crystal; space group; case; theory; remark; result
CaZn3Ga2; P6/mmm; (21-32) surface; ML-DFT-r2SCAN; -; work function 3.83 eV
non-crystalline Zn41.5B6.8O51.7; -; -; ML-r2SCAN with HSE06's shift; "a learned potential made the glass; this method failed a lab check"; predicted Tauc gap 2.56 eV
hexagonal Ag2Al3Ga; P6_3/mmc, #194; -; ML-DFT-r2SCAN; -; plasma frequency 6.66 eV
interface between TiIr and InGaP2(110); -; -; ML-DFT-r2SCAN; -; interface energy 0.49 J/m²
tetragonal PbPt4; P4/m, #83; -; ML-DFT-r2SCAN; -; bulk modulus 194 GPa
non-crystalline Si22.3Nb9.2Mg2.7O56.6N9.2; -; -; ML-DFT-r2SCAN; a learned potential made the glass; static dielectric constant 7.9
orthorhombic F6Na2Th; Immm, #71; -; ML-DFT-r2SCAN; -; formation energy -3.76 eV/atom
interface between VNi2Ga and 6H-SiC(0001); -; -; ML-DFT-r2SCAN; -; interface energy 1.61 J/m²
InAs0.875Sb0.125/In0.6875Al0.3125As interface, strained to InAs (001); -; -; ML-HSE06+SOC; this method failed a lab check; electron barrier from the first layer into the second 0.39 eV
amorphous PrYO3 on monolayer MoS2; -; -; ML-r2SCAN with hybrid band edges; "a learned potential made the glass; this method failed a lab check; 4f levels left out"; electron barrier 3.55 eV
Al3Sc(111)/S-ended Ti2SC(0001) (211 MAX structure); -; -; ML-r2SCAN+rVV10; this method failed a lab check; work of separation 1.92 J/m²
Pm-3m TiIr3(110) on I-42d CuAlSe2(110); -; -; ML-r2SCAN+rVV10 with HSE06 band edges; this method failed a lab check; electron barrier 1.16 eV
rhombohedral Ca3PbS4; R-3m, #166; (01-18) face; ML-DFT-r2SCAN; -; surface energy 0.43 J/m2
tetragonal Ga4GeSSb2; I-42m, #121; As_S defect, in the growth that favours it most; ML-r2SCAN with HSE06 band edges; further charges may be stable; formation energy with Fermi level in mid gap 0.02 eV
Pd(001) on TaSi2(11−21) (C40 structure); -; -; ML-r2SCAN+rVV10; this method failed a lab check; work of separation 4.67 J/m²
orthorhombic Hg2MgSe3; Imm2, #44; Y_Hg defect; ML-DD-RSH-CAM; further charges may be stable; transition level above valence band (+1/0) 1.30 eV
non-crystalline B32.6Zn9.2O58.2; -; -; ML-r2SCAN+rVV10; a learned potential made the glass; Young's modulus 48.6 GPa
Na5Y3Bi2O10; C2/m; -; ML-r2SCAN+rVV10; -; hole mass 1.32 m_e
La2MnO4; Cmce; (100) surface; ML-DFT-r2SCAN; -; surface energy 0.94 J/m2
AlAs0.375Sb0.625/In0.25Al0.75As interface, strained to GaAs (001); -; -; ML-HSE06+SOC; this method failed a lab check; hole barrier from the first layer into the second 0.73 eV
(HXe)(CN); C2/c; at 300 K; ML-DFT-r2SCAN; -; isotopically pure lattice thermal conductivity 1.64 W/(m K)
non-crystalline Sn17.4Zn13.6Ge6.8O62.1; -; -; ML-r2SCAN+rVV10; a learned potential made the glass; formation energy -1.70 eV/atom
triclinic La5Mn5O16; P1, #1; -; ML-DFT-r2SCAN; -; formation energy -2.95 eV/atom
orthorhombic NiP2Y; Pnma, #62; Y–Ni antisite pair, charge: 0; ML-DFT-r2SCAN; -; energy to exchange two nearby atoms 3.97 eV
hexagonal Ba5Sb3Si; P6_3/mcm, #193; (10-10) face; ML-DFT-r2SCAN; -; surface energy 0.45 J/m2
CdSe/Al0.375Ga0.625As0.625Sb0.375 interface, strained to GaAs (110); -; -; ML-HSE06+SOC; this method failed a lab check; hole barrier from the first layer into the second -0.97 eV
non-crystalline GeSbTeS (atomic ratio Ge:Sb:Te:S = 45:8:25:22); -; -; an ML model of a learned potential; -; density 4.74 g/cm³
amorphous Sr45Si35Al20 oxide; -; -; ML-r2SCAN+rVV10; a learned potential made the glass; formation energy -3.25 eV/atom
Hf2Si(101) deposited on Ir(111); -; -; ML-r2SCAN+rVV10; this method failed a lab check; work of separation 5.03 J/m²
CoAsS(100) with a Li2Te(110) overlayer, lattice match 2; -; -; ML-r2SCAN+rVV10 with HSE06 band edges; -; valence offset (film less substrate) -0.16 eV
orthorhombic H15KRbReSr3; Pnma, #62; -; ML-DFT-r2SCAN; -; electronic permittivity 3.34
rhombohedral Al3F12Fr2Na; R-3m, #166; -; ML-DFT-r2SCAN; -; electronic permittivity by r2SCAN 2.09